Surrogate-model predictions

Co2MnAl(100) (Fm-3m) deposited on Au(111) (Fm-3m) by ML-predicted r2SCAN+rVV10 → ideal work of separation 3.4 J/m²
Hf5Si3(10-10) (P63/mcm) deposited on Ge(110) (Fd-3m) by ML-predicted r2SCAN+rVV10 (remark: this method failed a lab check: work of separation) → ideal work of separation 3.2 J/m²
TiAl(110) (P4/mmm) deposited on TlBiS2(10-11) (R-3m) by ML-predicted r2SCAN+rVV10 (remark: this method failed a lab check: work of separation) → ideal work of separation 1.7 J/m²
Sn(110) (I41/amd) deposited on NbB(010) (Cmcm) by ML-predicted r2SCAN+rVV10 → ideal work of separation 3.2 J/m²
I4/mmm VNi3(001) on P63/mmc Ti(10-10) by ML-predicted r2SCAN+rVV10 → ideal work of separation 5.3 J/m²
Ca(111)/VSi-ended V3Si(001) (A15 type) by ML-predicted r2SCAN+rVV10 (remark: this method has passed no lab check, and failed one on pairs that react) → ideal work of separation 2.4 J/m²
P63/mmc Zr(0001) on R-3m SrCN2(11-20) by ML-predicted r2SCAN+rVV10 (remark: this method failed a lab check: work of separation) → ideal work of separation 1.5 J/m²
Ti8C5(01-12) (R-3m) deposited on SnO(001) (P4/nmm) by ML-predicted r2SCAN+rVV10 (remark: this method failed a lab check: work of separation) → ideal work of separation 0.9 J/m²
Fm-3m PbS(110) on Ama2 Sr2GeSe4(100) by ML-predicted r2SCAN+rVV10 → ideal work of separation 0.7 J/m²
YPt3(100) (Pm-3m) deposited on CaAg(010) (Cmcm) by ML-predicted r2SCAN+rVV10 → ideal work of separation 3 J/m²
NbGe2(10-10) (P6222) deposited on SrCN2(11-20) (R-3m) by ML-predicted r2SCAN+rVV10 (remark: this method failed a lab check: work of separation) → ideal work of separation 1 J/m²
Mo(110)/CeO2(111) (fluorite type) by ML-predicted r2SCAN+rVV10 (remark: this method failed a lab check: a work of adhesion's change between two substrates) → ideal work of separation 2.6 J/m²
RbSmO2(10-11) (R-3m) deposited on CdBr2(0001) (P63mc) by ML-predicted r2SCAN+rVV10 → ideal work of separation 0.3 J/m²
MgAg(110) (Pm-3m) deposited on TiN(100) (Fm-3m) by ML-predicted r2SCAN+rVV10 → ideal work of separation 1.2 J/m²
NbP(101) (I41md) deposited on CdCN2(11-20) (R-3m) by ML-predicted r2SCAN+rVV10 (remark: this method failed a lab check: work of separation) → ideal work of separation 1.2 J/m²
P63/mmc WSe2(0001) on Fm-3m Ba2MgWO6(100) by ML-predicted r2SCAN+rVV10 → ideal work of separation 0.5 J/m²
W(100) (Im-3m) deposited on InP(100) (F-43m) by ML-predicted r2SCAN+rVV10 (remark: this method failed a lab check: work of separation) → ideal work of separation 3.6 J/m²
Pd4Se(001) (P-421c) deposited on Ba2ZnBi2(010) (Ibam) by ML-predicted r2SCAN+rVV10 (remark: this method failed a lab check: work of separation) → ideal work of separation 2.1 J/m²
I41md NbAs(101) on Im-3m Li(110) by ML-predicted r2SCAN+rVV10 → ideal work of separation 2.4 J/m²
InNbO4(110) (P2/c) deposited on ZnTe(110) (F-43m) by ML-predicted r2SCAN+rVV10 → ideal work of separation 0.5 J/m²
RuAl(110)/Zr-ended ZrB2(0001) (aluminium diboride type) by ML-predicted r2SCAN+rVV10 (remark: this method has passed no lab check, and failed one on pairs that react) → ideal work of separation 4.7 J/m²
CrO2(110) (P42/mnm) deposited on Zn2SnO4(010) (Imma) [spinel (110)] by ML-predicted r2SCAN+rVV10 (remark: this method failed a lab check: work of separation) → ideal work of separation 1.5 J/m²
Fm-3m Cu(100) on R-3m NiCl2(0001) by ML-predicted r2SCAN+rVV10 (remark: this method failed a lab check: work of separation) → ideal work of separation 0.4 J/m²
Co2FeAl(110) (Fm-3m) deposited on Co2MnGa(110) (Fm-3m) by ML-predicted r2SCAN+rVV10 → ideal work of separation 5.6 J/m²